Surrogate-model predictions

Within ML-HSE06, F at a site normally held by O and the Ni-on-Si substitution side by side in hafnon, HfSiO4 (remark: shallow levels aren't counted) is found to have a transition level above valence band (+1/0) of 1.44 eV.
Within ML-predicted HSE06, a complex of magnesium substituting for carbon and an extra, interstitial fluorine atom in diamond is found to have a binding energy at E_F = the conduction band's bottom of -1.09 eV.